A fitted model's guesses for real and hypothetical materials (not first-principles results)

Formula & Functional & Film–substrate separation [angstrom] \\
\hline
K(110) on SrVO3(110) (cubic perovskite structure) & ML-r2SCAN+rVV10 & 1.59 \\
W(110)/B-terminated AlB$_{2}$(10$\bar{1}$4) stack & ML-r2SCAN+rVV10 & 1.64 \\
W(110) on Ni2B(101) (CuAl2 structure) & ML-r2SCAN+rVV10 & 1.85 \\
Ir(001)/Mo$_{2}$N(101) stack & ML-r2SCAN+rVV10 & 1.66 \\
CuAu(101)/Y$_{2}$Si$_{2}$O$_{7}$(110) stack & ML-r2SCAN+rVV10 & 2.24 \\
Ce(001)/NaCl(110) stack & ML-r2SCAN+rVV10 & 2.72 \\
NiAl(110)/NiSi$_{2}$(111) stack & ML-r2SCAN+rVV10 & 1.87 \\
Pd(001)/zinc blende-type BN(110) stack & ML-r2SCAN+rVV10 & 1.87 \\
Sr(111)/NiSi(011) stack & ML-r2SCAN+rVV10 & 1.86 \\
Pb(001)/HfGeO$_{4}$(001) stack & ML-r2SCAN+rVV10 & 2.89 \\
Na(110)/BaF$_{2}$(110) stack & ML-r2SCAN+rVV10 & 2.51 \\
Fe(110) on SnO2(101) (rutile structure) & ML-r2SCAN+rVV10 & 1.36 \\
Os(0001)/Sb$_{2}$O$_{3}$(100) stack & ML-r2SCAN+rVV10 & 2.25 \\
Ca(001)/YF$_{3}$(111) stack & ML-r2SCAN+rVV10 & 1.50 \\
Cu3Au(111) on Al-ended V2AlC(0001) (211 MAX structure) & ML-r2SCAN+rVV10 & 2.10 \\
Pb(111)/Na$_{2}$O(110) stack & ML-r2SCAN+rVV10 & 2.67 \\
W(110)/SrO-terminated SrTiO$_{3}$(001) stack & ML-r2SCAN+rVV10 & 2.35 \\
RuAl(110)/Nb$_{2}$O$_{5}$(110) stack & ML-r2SCAN+rVV10 & 1.66 \\
Ag(001)/Zr-terminated Zr$_{2}$SnC(0001) stack & ML-r2SCAN+rVV10 & 2.42 \\
K(110)/GaN(11$\bar{2}$0) stack & ML-r2SCAN+rVV10 & 2.37 \\
Be(0001)/Zr-terminated CaZrO$_{3}$(010) stack & ML-r2SCAN+rVV10 & 1.94 \\
Ga(010)/AlF$_{3}$(10$\bar{1}$0) stack & ML-r2SCAN+rVV10 & 2.41 \\
Sc(0001) on NbC(110) (rock salt structure) & ML-r2SCAN+rVV10 & 1.77 \\
Bi(0001)/Mo$_{2}$C(110) stack & ML-r2SCAN+rVV10 & 1.70 \\
Cu$_{3}$Au(111)/MgF$_{2}$(110) stack & ML-r2SCAN+rVV10 & 2.18 \\
Ba(110)/WSi$_{2}$(110) stack & ML-r2SCAN+rVV10 & 2.68 \\
AgMg(110)/Hf-terminated SrHfO$_{3}$(010) stack & ML-r2SCAN+rVV10 & 2.16 \\
Sc(0001)/LiTaO$_{3}$(11$\bar{2}$0) stack & ML-r2SCAN+rVV10 & 1.12 \\
Nb(110) on YSi(010) (CrB structure) & ML-r2SCAN+rVV10 & 2.33 \\
Ir(111)/MoSi$_{2}$(110) stack & ML-r2SCAN+rVV10 & 2.09 \\
Tl(0001) on RhSi(001) (FeSi structure) & ML-r2SCAN+rVV10 & 2.34 \\
Tl(0001)/Sc-terminated ScB$_{2}$(0001) stack & ML-r2SCAN+rVV10 & 2.68 \\